| formula | space group | method | resistivity times mean free path along worst axis [×10⁻¹⁶ Ω m²] |
|---|---|---|---|
| Co3Rh2Si3 | P1 | ML-r²SCAN | 48 |
| BaZnSe2Sn | Imm2 | ML-r²SCAN | 377 |
| InRu | Pnma | ML-r²SCAN | 33 |
| ordered BaZn2Sn0.5Ge1.5 | P-4m2 | ML-r²SCAN | 154 |
| Eu3GeIr2 | R-3m | ML-r²SCAN | 35 |
| Y5Co | C2/m | ML-r²SCAN | 60 |
| LaFe5Cu2Ni7Sn2 | Cmce | ML-r²SCAN | 25 |
| Lu2Ir3PdGa4 | P-4m2 | ML-r²SCAN | 23 |
| Y6Ga2CoSi3 | Cmcm | ML-r²SCAN | 95 |
| YCuSn2 | P4/nmm | ML-r²SCAN | 26 |
| Ni2ClGa3 | P4/mmm | ML-r²SCAN | 43 |
| Ir2TaSi | P2_1/m | ML-r²SCAN | 29 |
| SrMoMnP2 | I-4m2 | ML-r²SCAN | 51 |
| Ag3ZnSn | P21/m | ML-r²SCAN | 15 |
| Ti8CuAg3 | P4/mmm | ML-r²SCAN | 33 |
| LaEuRhC2 | P-3m1 | ML-r²SCAN | 46 |
| K2SrZn7 | Cmcm | ML-r²SCAN | 34 |
| RbAu2Sb2 | C2/m | ML-r²SCAN+rVV10 | 61 |
| Sc2Ti3Al4 | Fmmm | ML-r²SCAN | 36 |
| LiFe2Pd2 | I4/mmm | ML-r²SCAN | 14 |
| ordered Ta0.5Nb2.5Pt2 | P4/mmm | ML-r²SCAN | 19 |
| ScMg4Pd2 | P42/mnm | ML-r²SCAN | 16 |
| Y7CsS5 | Cmcm | ML-r²SCAN | 54 |
| SrIn2Pt4Si4 | Cm | ML-r²SCAN | 44 |